# Neural-network predictions for known or invented materials (not calculations)

ML-r²SCAN gives Ca2NiIn (space group Cmcm) a cohesive energy with spin-orbit coupling of 3.03 eV/atom.